Estimated by a model fitted to DFT

formula, method, remark, ideal work of separation (W_sep) [J/m²]
magnesium silicide (111) covered by BaAgP(0001), ML-predicted r2SCAN+rVV10, -, 0.84
strontium hydride bromide (001) covered by hexagonal molybdenum ditelluride (0001), ML-predicted r2SCAN+rVV10, -, 0.22
monoclinic bismuth vanadate (11-1) covered by potassium bromide (100), ML-predicted r2SCAN+rVV10, -, 0.45
arsenic pentoxide (100) covered by barium oxide (100), ML-predicted r2SCAN+rVV10, -, 1.49
gallium arsenide (100) covered by tantalum diantimonide (001), ML-predicted r2SCAN+rVV10, this method failed a lab check: work of separation, 2
I4/mcm Ir3Si(001) on R-3m CaCN2(01-12), ML-predicted r2SCAN+rVV10, this method failed a lab check: work of separation, 1.05
zinc diselenide (100) covered by molybdenum(100), ML-predicted r2SCAN+rVV10, this method failed a lab check: work of separation, 3.52
Rb2HgO2(101) covered by tetragonal germanium dioxide (100), ML-predicted r2SCAN+rVV10, -, 0.32
MgPd(100) covered by Nb2AlC(0001), ML-predicted r2SCAN+rVV10, -, 4.14
magnesium fluoride (100) covered by Pd13Te3(100), ML-predicted r2SCAN+rVV10, this method failed a lab check: work of separation, 0.46
aluminum phosphide (110) covered by aluminum tantalate (010), ML-predicted r2SCAN+rVV10, -, 0.66
I41/amd Mo2N(101) on P-3m1 CaI2(0001), ML-predicted r2SCAN+rVV10, this method failed a lab check: work of separation, 0.42